Estimated by a model fitted to DFT

formula  system  functional  result
alpha-gallium(III) nitride  K(i)-Ti(Ga) associate  ML-estimated hybrid DFT (HSE06)  binding energy of the complex (neutral pair from neutral constituents, isolated defects minus complex) 0.21 eV
4H-silicon carbide  Pt(C)-Ge(Si) associate  surrogate hybrid DFT (HSE06)  binding energy of the complex ((Ge(Si)-Pt(C))•••• formed from Ge(Si)× + Pt(C)••••, isolated defects minus complex) 0.18 eV
ferroelectric orthorhombic hafnium dioxide  K(i)-Ag(Hf) associate  surrogate hybrid DFT (HSE06)  binding energy of the complex ((Ag(Hf)-K(i))′′ formed from Ag(Hf)′′′ + K(i)•, isolated defects minus complex) 1.34 eV
silicon-I  Au(Si)-Al(Si) associate  estimated hybrid DFT (HSE06)  binding energy of the complex ((Al(Si)-Au(Si))′ formed from Al(Si)′ + Au(Si)×, isolated defects minus complex) 0.71 eV